ML estimates for materials that may not exist (not first-principles results).

ML-r2SCAN+rVV10 run on trigonal Sr₂BiSb₃Au₆ in P3̄m1 finished: magnetic moment = 0.00 μ_B/atom
ML-r2SCAN meta-GGA run on orthorhombic LaMgRh in Cmcm finished: magnetic moment = 0.00 μ_B/atom